Estimated by a model fitted to DFT

monoclinic Pt3Si(11-1) on top of hexagonal NiSb(10-10); ML-estimated r2SCAN+rVV10; work of separation 2.36 J/m²
cubic Ba3SnO(100) on top of cubic Ti2C(100); ML-estimated r2SCAN+rVV10; work of separation 1.49 J/m²